Predictions of a model fitted to DFT for real and hypothetical materials:

- Ni₅Cu₃Co₉Hf₉ (P6₃/mmc, no. 194): ML-DFT (r2SCAN) estimated energy band gap 0.00 eV